Output of a DFT surrogate for real and hypothetical materials

At the ML-r²SCAN shifted to the HSE06 gap level, SrNb$_2$F$_{12}$ [P1, #1] shows an efficiency of an ideal solar cell 0.5 μm thick by direct absorption of 0.0 %.

According to ML-r²SCAN+U shifted to the HSE06 gap, AlSn$_3$(AsO$_4$)$_4$ [Pm, #6] has an efficiency of an ideal solar cell 0.5 μm thick by direct absorption of 9.9 %.

At the ML-r²SCAN+rVV10 shifted to the HSE06 gap level, In$_4$SiSb$_2$Se [I-42m, #121] shows an efficiency of an ideal solar cell 0.5 μm thick by direct absorption of 17.0 %.

According to ML-r²SCAN shifted to the HSE06 gap, PdTiF$_6$ [P-31c, #163] has an efficiency of an ideal solar cell 0.5 μm thick by direct absorption of 0.0 %.